Surrogate-model predictions (not first-principles results):

compound & space group & system & method & energy cost of swapping two nearby atoms [eV] \\
\hline
BiBe2O2(PO4) & Cmcm & Bi and Be on each other's sites, charge: 0 & ML-r²SCAN & 3.23 \\
V$_{3}$CrTe$_{4}$ & Pm$\bar{3}$m & chromium–vanadium anti-site defect pair, charge: 0 & ML-r²SCAN & 0.27 \\
Sn$_{3}$CdSe$_{4}$ & Cmmm & cadmium–tin anti-site defect pair, charge: 0 & ML-r2SCAN+rVV10 & -0.09 \\
CoCu$_{7}$ & I4/mmm & cobalt–copper anti-site defect pair, charge: 0 & ML-r²SCAN & -0.12 \\
Pt$_{3}$Sr & R$\bar{3}$m & strontium–platinum anti-site defect pair, charge: 0 & ML-r²SCAN & 3.57 \\
TiPo$_{7}$O$_{16}$ & Immm & polonium–titanium anti-site defect pair, charge: 0 & ML-r²SCAN & 0.43 \\
ZnPtPdMg & F$\bar{4}$3m & palladium–platinum anti-site defect pair, charge: 0 & ML-r²SCAN & 0.05 \\
GaCuSe$_{2}$ & I$\bar{4}$2d & copper–gallium anti-site defect pair, charge: 0 & ML-r²SCAN & 0.99 \\